Surrogate-model predictions

The K_Hf-Mo_Hf complex in monoclinic HfO2 was studied in surrogate HSE06 (remark: shallow levels aren't counted), where its -3/-4 charge-state transition energy above the VBM equals 5.33 eV.

The Ca_Si-Ga_Si complex in 4H-SiC was studied in ML-predicted HSE06 (remark: shallow levels aren't counted), where its (-1/-2) level measured from the valence band maximum equals 1.37 eV.

A nearest-neighbor pair of an extra, interstitial O atom and Mg replacing a Ga atom in wurtzite GaN [P63mc] was studied in ML-estimated HSE06 (remark: shallow levels aren't counted), where its thermodynamic +1/0 level above the valence band equals 0.21 eV.